compound & symmetry & case & theory & remark & result \\
\hline
rhombohedral Ba2Sr6AcCu11 & R-3m, No. 166 & - & ML-r2SCAN, quasi-harmonic to first order & - & mean linear thermal expansion at 300 K by r2SCAN 18.1 10⁻⁶/K \\
monoclinic CrSb4MoO12 & P21, No. 4 & O vacancy diffusion, ion charge: -2, path: the easiest & ML-HSE06 on a learned potential's paths & - & migration barrier 0.75 eV \\
rhombohedral Lu3Cu5O14 & R-3m, No. 166 & - & ML-r2SCAN+U & - & shear modulus 62 GPa \\
amorphous Si29Ba26Zr26Al19 oxide & - & - & ML-r2SCAN+rVV10 & a learned potential made the glass & formation energy -3.32 eV/atom \\
cubic Bi3Pt & Pm-3n, No. 223 & Pt and Bi on each other's sites, charge: 0 & ML-r2SCAN & - & energy to exchange two nearby atoms 2.30 eV \\
tetragonal Nb5Al3 & I4/mcm, No. 140 & - & ML-r2SCAN, from the Fermi surface & - & mean plasma frequency 2.69 eV \\
Rh(100) contact to 1L-GaTe & - & - & ML-r2SCAN+rVV10 & - & unrelaxed work of separation 1.64 J/m² \\
Ba3Zr3Al8As2O24 & R-3 & (0001) surface & ML-r2SCAN & - & ionization energy 5.06 eV \\
monoclinic CsFeAs & P21/c, No. 14 & - & ML-r2SCAN & - & formation energy -0.34 eV per atom \\
monoclinic Zr(AsO4)F & C2/m, No. 12 & (110) slab, from the bulk band edges & ML-HSE06 & - & ionization energy 10.42 eV \\
a-Mg10Te76Se14 & - & - & ML-r2SCAN+rVV10 & a learned potential made the glass & formation energy -0.04 eV/atom \\
Ca0.9Ba0.1O0.86N0.1/1L-MoSe2 gate stack & - & - & ML-r2SCAN with hybrid band edges & a learned potential made the glass; this method failed a lab check & electron barrier 2.13 eV \\
YZr on amorphous Al2O3 & - & - & ML-r2SCAN & a learned potential made the glass & unrelaxed work of separation 3.61 J/m² \\
monoclinic CuBi5Te4Se4 & Cm, No. 8 & - & ML-HSE06 & - & estimated band gap 0.62 eV \\
amorphous 52.5Nb2O5·14.2Al2O3·21.7WO3·11.7TiO2 & - & - & ML-r2SCAN with HSE06's shift & a learned potential made the glass; this method failed a lab check & estimated Tauc gap 4.13 eV \\
orthorhombic Ba8GaCu2Ni & Pmm2, No. 25 & - & ML-r2SCAN & - & formation energy -0.02 eV per atom \\
Ag3Pb in contact with ZrO2 & - & - & ML-r2SCAN & a learned potential made the glass; this method failed a lab check & effective work function 4.12 eV \\
V2Co3 & I4/mmm & (112) surface & ML-RPBE & - & adsorption energy of C by RPBE 0.99 eV \\
monoclinic Ca2TeO5 & C2, No. 5 & - & ML-HSE06 & - & estimated band gap 4.30 eV \\
monoclinic LiP3O8 & C2/c, No. 15 & - & ML-r2SCAN+rVV10 & - & formation energy -2.30 eV per atom \\
ZrB12/AlGaN2(10-10) Schottky junction & - & - & ML-r2SCAN with HSE06 band edges & this method failed a lab check & electron barrier 1.49 eV \\
NbCrN/Si(110) Schottky junction, with Ga segregation & - & - & ML-r2SCAN & - & interface energy 0.52 J/m² \\
Mg2Ga2Te2SeS2 & P-3m1 & - & ML-r2SCAN+rVV10 & - & shear modulus 20.9 GPa \\
ZnMn4Se8 & F-43m & - & ML-r2SCAN & - & plasma frequency 2.25 eV \\